Learned estimates of DFT results for materials that may not exist (not first-principles results)

compound & space group & method & result \\
\hline
Er$_{2}$Mg$_{2}$Ru & No. 139 & ML-r2SCAN & ρλ along the worst axis 19.5 ×10⁻¹⁶ Ω m² \\
La$_{7}$Dy$_{2}$ & No. 189 & ML-r2SCAN & ρλ along the worst axis 27.9 ×10⁻¹⁶ Ω m² \\
KMn$_{3}$O$_{8}$ & No. 12 & ML-r²SCAN+U and HSE06 & strongest IR peak position 719 cm^-1 \\
RbSb2S4 & C2/m & ML-r²SCAN+rVV10 & crystal density 3.93 g/cm3 \\
C$_{4}$H$_{14}$N$_{2}$O$_{10}$Te$_{2}$Mo$_{2}$ & No. 2 & ML-r²SCAN+U+rVV10 & second-order elastic constant C$_{11}$ 49 GPa \\
NbZnGe & P4/nmm & ML-r2SCAN & ħω_p,min 3.04 eV \\
Ba$_{2}$MgBiSb & No. 36 & ML-r²SCAN+rVV10 shifted to the HSE06 gap & lowest photon energy with direct absorption coefficient α$_{dir}$ ≥ 10 μm⁻¹ 2.04 eV \\
NbNiRhAl & P4/mmm & ML-r2SCAN & imaginary part of the interband dielectric function at 2 eV 21.2 \\